Estimated by a model fitted to DFT

Within estimated r2SCAN+rVV10, Cr(110) on SiC(110) (zinc blende structure) (remark: this method failed its lab check) is found to have a work of separation of 3.8 J/m².

delafossite PtCoO2(11-20) on fcc Cu(100) was studied in estimated r2SCAN+rVV10, where its work of separation equals 2.3 J/m².

tetragonal Ti2N(210) on γ-Li3PO4(101) was studied in estimated r2SCAN+rVV10 (remark: this method failed a lab check: work of separation), where its work of separation equals 1.3 J/m².

tetragonal LaCuOSe(102) on half-Heusler LiZnP(110) was studied in estimated r2SCAN+rVV10, where its work of separation equals 0.9 J/m².

fcc Ac(111) on fluorite CaF2(111) was studied in estimated r2SCAN+rVV10 (remark: this method failed a lab check: work of separation), where its work of separation equals 0.8 J/m².

Fm-3m TiN(100) on P213 PtAl(100) was studied in estimated r2SCAN+rVV10, where its work of separation equals 1.7 J/m².

Within estimated r2SCAN+rVV10, R-3c Al2O3(01-12) on P21/c Sr2B2O5(101) is found to have a work of separation of 0.8 J/m².

NiAs-type RhTe(10-10) on cubic TaN(100) was studied in estimated r2SCAN+rVV10, where its work of separation equals 1.3 J/m².

Within estimated r2SCAN+rVV10, orthorhombic Ni3B(011) on CsCl-type NdCd(100) is found to have a work of separation of 4 J/m².

Within estimated r2SCAN+rVV10, rhombohedral Pt3Te4(0001) on orthorhombic ZrTe5(010) is found to have a work of separation of 0.3 J/m².

P4/mbm Mo3B2(201) on I-42d CuInTe2(110) was studied in estimated r2SCAN+rVV10 (remark: this method failed a lab check: work of separation), where its work of separation equals 2 J/m².

Within estimated r2SCAN+rVV10, hexagonal ZrB2(10-11) on cubic SiC2N4(100) (remark: this method failed a lab check: work of separation) is found to have a work of separation of 1.9 J/m².

monoclinic TaSb2(001) on tetragonal TaP(103) was studied in estimated r2SCAN+rVV10, where its work of separation equals 2.7 J/m².

hexagonal Tc(0001) on hexagonal Ti2InN(0001) was studied in estimated r2SCAN+rVV10, where its work of separation equals 5.3 J/m².

B-terminated MoB2(0001) with a CoAl(110) overlayer was studied in estimated r2SCAN+rVV10 (remark: this method has passed no lab check, and failed one on pairs that react), where its work of separation equals 3.8 J/m².

trigonal CaMg2N2(0001) on chalcopyrite MgGeAs2(001) was studied in estimated r2SCAN+rVV10, where its work of separation equals 0.9 J/m².

trigonal Ti3O(10-10) on cubic MgAu(110) was studied in estimated r2SCAN+rVV10, where its work of separation equals 2.5 J/m².

Within estimated r2SCAN+rVV10, hexagonal Be(0001) on hexagonal K3As(10-10) (remark: this method failed a lab check: work of separation) is found to have a work of separation of 0.7 J/m².

Within estimated r2SCAN+rVV10, Ca(111) on HfSi2(101) (C49 structure) (remark: this method has passed no lab check, and failed one on pairs that react) is found to have a work of separation of 2 J/m².

hexagonal BN(0001) on orthorhombic OsP2(010) was studied in estimated r2SCAN+rVV10, where its work of separation equals 0.3 J/m².

TaN-terminated ε-TaN-type TaN(11−21) with a Sr(111) overlayer was studied in estimated r2SCAN+rVV10 (remark: this method has passed no lab check, and failed one on pairs that react), where its work of separation equals 2 J/m².

Within estimated r2SCAN+rVV10, tetragonal Nb21S8(100) on trigonal BaMg2Bi2(0001) (remark: this method failed a lab check: work of separation) is found to have a work of separation of 1.6 J/m².

Within estimated r2SCAN+rVV10, fcc Rh(111) on cubic Li2AgSb(110) (remark: this method failed a lab check: work of separation) is found to have a work of separation of 2.6 J/m².

Within estimated r2SCAN+rVV10, cubic LaPd3(100) on hexagonal Zr3Al3C5(0001) is found to have a work of separation of 3.7 J/m².

Within estimated r2SCAN+rVV10, trigonal MgCl2(0001) on tetragonal AuI(001) is found to have a work of separation of 0.2 J/m².

CsCl-type NdCd(111) on fcc Au(111) was studied in estimated r2SCAN+rVV10, where its work of separation equals 2.7 J/m².

Within estimated r2SCAN+rVV10, P6/mmm HfB2(10-11) on P4/mmm CoPt(100) is found to have a work of separation of 4.2 J/m².

pyrite-type PdAs2(100) on L12 ThRh3(100) was studied in estimated r2SCAN+rVV10, where its work of separation equals 4 J/m².

I4/mcm CuAl2(101) on Pnma BiCuS2(001) was studied in estimated r2SCAN+rVV10 (remark: this method failed a lab check: work of separation), where its work of separation equals 1.3 J/m².

cubic LaZn(110) on tetragonal Nb5Te4(110) was studied in estimated r2SCAN+rVV10, where its work of separation equals 1.4 J/m².

cubic HfRu(110) on trigonal Ni2In3(01-11) was studied in estimated r2SCAN+rVV10, where its work of separation equals 2.7 J/m².

Within estimated r2SCAN+rVV10, hexagonal Tc(10-11) on tetragonal Sr2TiO4(001) (remark: this method failed a lab check: work of separation) is found to have a work of separation of 1.3 J/m².